# ML estimates for known or invented materials (not simulated directly)

At the ML-DFT-r2SCAN level, Ga8PtGd2 (Pmm2) shows a free-carrier plasma frequency of 3.8 eV.

According to ML-r2SCAN+rVV10, LuBa3O (Pm-3m) has a free-carrier plasma frequency of 2.5 eV.